# Surrogate-model predictions for possibly hypothetical materials (not first-principles results)

We ran ML-r2SCAN on BaAu2Ga (P63/mmc) and found that its LSPR quality factor −ε′/ε″ (λ = 633 nm) is 0.82.